Machine-learning estimates, not calculations

## IrO₂(100)/V₂AlC(0001) stack
ML-r2SCAN+rVV10 results
work of separation: 5.83 J/m²